formula; symmetry; functional; result
Ga12O17S; Cm; ML-r²SCAN; electronic permittivity by r2SCAN 3.79
TlPrMo2O8; Pbcn; ML-HSE06; electronic permittivity 3.62
CrOF; P21/c; ML-r2SCAN+U and HSE06; electronic permittivity 3.69
CuBe3O4; I-42m; ML-HSE06; electronic permittivity 3.56
Ba10Sr5As12; Cmce; ML-r2SCAN and r2SCAN+rVV10; electronic permittivity 8.5
CuSi2O5; P21/c; ML-r2SCAN+U; electronic permittivity 2.76
Ba4PdO6; R-3c; ML-r²SCAN; electronic permittivity 4.97
K3ReN3; P21/c; ML-r²SCAN; electronic permittivity 3.84
RaBr2; Fm-3m; ML-r²SCAN; electronic permittivity by r2SCAN 3.09
Ge2P2S6; R-3; ML-r2SCAN and r2SCAN+rVV10; electronic permittivity 7.08
AgCuV2O6; P-62c; ML-r²SCAN; electronic permittivity 8.2
C30H18N6; P3m1; ML-r²SCAN; electronic permittivity 3.17
BaSrGdBi3WO12; C2/c; ML-HSE06; electronic permittivity 5.52
LaO(OH); P321; ML-HSE06; electronic permittivity 3.41
Cs3CdOs3W3O19; P1; ML-HSE06, on the structure from r2SCAN+U; electronic permittivity 6.06
Y8MgCd7As8Se8; C2/m; ML-r²SCAN; electronic permittivity by r2SCAN 9.8
Cd2GeO4; Pnma; ML-HSE06; electronic permittivity 3.55
NaLi3TiS4; P-43m; ML-HSE06; electronic permittivity 3.38
Cs2LiVO4; P21/m; ML-r²SCAN; electronic permittivity 2.95
Ba2SrO3; P42/m; ML-r²SCAN; electronic permittivity by r2SCAN 3.79
CaMnSi2O7; C2; ML-HSE06; electronic permittivity 3.96
MgCdP2O7; C2; ML-HSE06; electronic permittivity 2.77
Rb2Te2O8; P21/c; ML-r²SCAN; electronic permittivity 3.04
Ti14TlCuGe6O41; P212121; ML-HSE06, on the structure from r2SCAN+U; electronic permittivity 4.40
CaZn(CO3)F2; P63/m; ML-HSE06; electronic permittivity 2.54
MgIn2Se4; P-42m; ML-r²SCAN; electronic permittivity by r2SCAN 5.99
Mn2Hg3PbO9; Pnma; ML-r²SCAN; electronic permittivity by r2SCAN 8.6
V2Mo3O14; C2; ML-r²SCAN; electronic permittivity by r2SCAN 4.74
Ba3Tm2O5Br2; I4/mmm; ML-r²SCAN; electronic permittivity 3.77
In8Se3S9; Cmcm; ML-r2SCAN and r2SCAN+rVV10; electronic permittivity 7.46
K3V2Ag3B2As2O16; P-1; ML-PBEsol; electronic permittivity 3.72
AlCr2Ga4IrO12; Pm; ML-r2SCAN+U and HSE06; electronic permittivity 4.42